Machine-learning estimates, not calculations

ML-r2SCAN+rVV10 gives the AgMg(110)/Ti-terminated Ti2GaC(0001) interface (remark: this method has passed no lab check, and failed one on pairs that react) a work of separation of 3.14 J/m². ML-r2SCAN+rVV10 gives the C2/c Nb2O5(100)/Pnma PbBr2(001) interface a work of separation of 0.38 J/m². ML-r2SCAN+rVV10 gives La(001) on BaO(110) (rock salt structure) (remark: this method failed a lab check: a work of adhesion's change between two substrates) a work of separation of 1.44 J/m². ML-r2SCAN+rVV10 predicts that I4/mcm Ta5Si3(110) on P3121 BeF2(10-10) (remark: this method failed a lab check: work of separation) has a work of separation of 1.28 J/m². ML-r2SCAN+rVV10 gives the P63/mmc Re(10-11)/Fd-3m Ge(100) interface (remark: this method failed a lab check: work of separation) a work of separation of 3.3 J/m². ML-r2SCAN+rVV10 predicts that Pnnm CuSe2(001) on Im-3m Cr(110) has a work of separation of 3.11 J/m². ML-r2SCAN+rVV10 predicts that P63/mmc Mg(0001) on P4/mbm Nb3B2(100) has a work of separation of 2.37 J/m². ML-r2SCAN+rVV10 predicts that the Fm-3m YP(100)/I-42d ZnSnAs2(110) interface (remark: this method failed a lab check: work of separation) has a work of separation of 0.89 J/m². ML-r2SCAN+rVV10 gives the Pm-3m TbHg(100)/Fm-3m LaTe(100) interface a work of separation of 1.5 J/m². ML-r2SCAN+rVV10 gives the Fm-3m PbS(100)/R-3c IrF3(10-11) interface a work of separation of 1.68 J/m². ML-r2SCAN+rVV10 gives the P-3m1 Ta2C(10-10)/I4/mcm CuAl2(211) interface a work of separation of 3.99 J/m². ML-r2SCAN+rVV10 predicts that the Pm-3m YPd3(110)/P63/mmc InGaO3(11-20) interface (remark: this method failed a lab check: work of separation) has a work of separation of 2.55 J/m².